Estimates, from a fitted model

# ML-estimated direct band gap [eV]; ML-estimated formation enthalpy [eV atom⁻¹]; ML-estimated atomic volume Ω [Å^3]
Sc1.55In0.45O3 is 5.92 -3.48 12.1
Al4GeC4 is 2.87 -0.15 11.7
KAs2Ga3Se2 is 1.94 -0.73 25
CaZn3Ti4O12 is 3.84 -2.89 10.4
Y2TiS5 is 1.39 -2.02 19.5
Cu4ZrSe4 is 1.55 -0.65 20
LaSe8V6 is 0.44 -1.08 19.1
SrHoAgSe3 is 2.40 -1.69 25